Machine-learning estimates, not calculations

[ML-predicted r2SCAN+rVV10] Tl(0001) on GaN(10−10) (wurtzite structure) (remark: this method failed its lab check): interfacial work of separation = 0.85 J/m^2
[ML-predicted r2SCAN+rVV10] Co(100) (Fm-3m) on top of Pd13Te3(100) (Fd-3m): interfacial work of separation = 3.28 J/m^2
[ML-predicted r2SCAN+rVV10] Nb2B3(010) (Cmcm) on top of Si(110) (Fd-3m) (remark: this method failed a lab check: work of separation): interfacial work of separation = 3.78 J/m^2
[ML-predicted r2SCAN+rVV10] TmIn3(110) (Pm-3m) on top of Co2FeSi(110) (Fm-3m): interfacial work of separation = 2.62 J/m^2
[ML-predicted r2SCAN+rVV10] Sn(100)–Ta-terminated TaN(10−11) (tungsten carbide structure) interface (remark: this method has passed no lab check, and failed one on pairs that react): interfacial work of separation = 2.99 J/m^2
[ML-predicted r2SCAN+rVV10] LiZn(111) (Fd-3m) on top of NbC(100) (Fm-3m): interfacial work of separation = 1.53 J/m^2
[ML-predicted r2SCAN+rVV10] Fm-3m HoS(100) on Aem2 Ta3S2(010): interfacial work of separation = 0.84 J/m^2
[ML-predicted r2SCAN+rVV10] BaMoO4(101) (I4_1/a) on top of KYS2(0001) (R-3m): interfacial work of separation = 0.9 J/m^2
[ML-predicted r2SCAN+rVV10] Pnma Fe3C(110) on P4/mmm MnPt(101): interfacial work of separation = 3.58 J/m^2
[ML-predicted r2SCAN+rVV10] Pa-3 PdSb2(111) on P-3m1 CaMg2N2(0001) (remark: this method failed a lab check: work of separation): interfacial work of separation = 1.2 J/m^2
[ML-predicted r2SCAN+rVV10] P-6m2 LiPd(10-11) on Pbcm PbO(100) (remark: this method failed a lab check: work of separation): interfacial work of separation = 0.9 J/m^2
[ML-predicted r2SCAN+rVV10] NbB2(10-11) (P6/mmm) on top of Ru(10-10) (P6_3/mmc): interfacial work of separation = 4.92 J/m^2
[ML-predicted r2SCAN+rVV10] Pb(001) on Mo2N(101) (anti-anatase structure) (remark: this method has passed no lab check, and failed one on pairs that react): interfacial work of separation = 1.67 J/m^2
[ML-predicted r2SCAN+rVV10] Fe(110)–LiF(110) (rock salt structure) interface (remark: this method failed a lab check: a work of adhesion's change between two substrates): interfacial work of separation = 0.93 J/m^2
[ML-predicted r2SCAN+rVV10] Fm-3m YP(100) on I-42d ZnSnP2(100) (remark: this method failed a lab check: work of separation): interfacial work of separation = 0.7 J/m^2
[ML-predicted r2SCAN+rVV10] Ag2BaGeS4(001) (I-42m) on top of InOF(011) (Fddd): interfacial work of separation = 0.92 J/m^2
[ML-predicted r2SCAN+rVV10] I4/mcm Mo5Si3(101) on Pm-3m TbZn(110): interfacial work of separation = 3.22 J/m^2
[ML-predicted r2SCAN+rVV10] TaIrTe4(001) (Pmn2_1) on top of WN(0001) (P-6m2): interfacial work of separation = 1.55 J/m^2
[ML-predicted r2SCAN+rVV10] SrAg5(0001) (P6/mmm) on top of Mo2N(101) (I4_1/amd): interfacial work of separation = 2.7 J/m^2
[ML-predicted r2SCAN+rVV10] I4/mcm Hf2Si(001) on I4/mmm In(110): interfacial work of separation = 2.72 J/m^2
[ML-predicted r2SCAN+rVV10] HgIn(10-14) (R-3m) on top of HfB2(0001) (P6/mmm): interfacial work of separation = 2.98 J/m^2
[ML-predicted r2SCAN+rVV10] Bi2Ir2O7(100) (Fd-3m) on top of Y3TaO7(010) (C222_1) (remark: this method failed a lab check: work of separation): interfacial work of separation = 1.35 J/m^2
[ML-predicted r2SCAN+rVV10] W(111) (Im-3m) on top of Hf3Ge2(111) (P4/mbm): interfacial work of separation = 4.34 J/m^2
[ML-predicted r2SCAN+rVV10] I4/mmm Ba2PbO4(001) on I41/amd YPO4(110): interfacial work of separation = 0.65 J/m^2
[ML-predicted r2SCAN+rVV10] PdTe2(0001) (P-3m1) on top of CaSb2O6(10-11) (P-31m) (remark: this method failed a lab check: work of separation): interfacial work of separation = 0.44 J/m^2
[ML-predicted r2SCAN+rVV10] NiSb2(010) (Pnnm) on top of AuSn(0001) (P6_3/mmc): interfacial work of separation = 1.56 J/m^2
[ML-predicted r2SCAN+rVV10] IrO2(100) (P4_2/mnm) on top of Pd4Se(110) (P-42_1c): interfacial work of separation = 2.57 J/m^2
[ML-predicted r2SCAN+rVV10] P63/mmc Ti2AlN(0001) on Fm-3m Pb(100): interfacial work of separation = 2.58 J/m^2
[ML-predicted r2SCAN+rVV10] Ca2AsI(10-14) (R-3m) on top of Na3OCl(100) (Pm-3m): interfacial work of separation = 1.51 J/m^2
[ML-predicted r2SCAN+rVV10] PbTiO3(110) (Pm-3m) on top of ZnSe(110) (F-43m): interfacial work of separation = 1.11 J/m^2
[ML-predicted r2SCAN+rVV10] R-3m MoB2(10-11) on P4/mmm CuAu(001): interfacial work of separation = 4.01 J/m^2
[ML-predicted r2SCAN+rVV10] Xe(100) (Fm-3m) on top of GaAs(100) (F-43m): interfacial work of separation = 0.19 J/m^2